Surrogate-model predictions

{"formula": "ferroelectric orthorhombic HfO2", "case": "single Lu atom replacing Hf adjacent to an empty Hf lattice site", "xc": "ML-estimated HSE06", "reaction energy gain for Lu_Hf(-1) + v_Hf(-1) → Lu_Hf–v_Hf(-2) [eV]": 0.06}
{"formula": "alpha-quartz SiO2", "sg": "P3221", "case": "complex of As substituting for O and B substituting for Si", "xc": "ML-predicted HSE06", "binding energy (positive if they attract) (As_O(+3) + B_Si(+1) → As_O–B_Si(+4)) [eV]": 4.95}
{"formula": "4H-SiC", "case": "P on C's site next to S on Si's site", "xc": "ML-predicted HSE06", "neutral-state association energy [eV]": 1.12}
{"formula": "diamond cubic Si", "case": "interstitial Fe atom adjacent to the S_Si substitutional defect", "xc": "ML-estimated HSE06", "pair binding energy (S_Si(+1) + Fe_i(+1) → S_Si–Fe_i(+2)) [eV]": 0.31}